{"compound": "La3RhAg", "space_group": "Cmcm", "system": "(111) surface", "method": "ML-r²SCAN", "work function φ [eV]": 2.74}
{"compound": "InZn4Fe15 (1 0 2) surface", "space_group": "P4/mmm, No. 123", "method": "ML-r²SCAN", "work function φ [eV]": 4.34}
{"compound": "Zn2Mn (0 1 0) surface", "space_group": "Cmcm, No. 63", "method": "ML-r²SCAN", "work function φ [eV]": 4.35}
{"compound": "GaNiZr4 (1 0 1) surface", "space_group": "P4/mcc, No. 124", "method": "ML-r²SCAN", "work function φ [eV]": 3.59}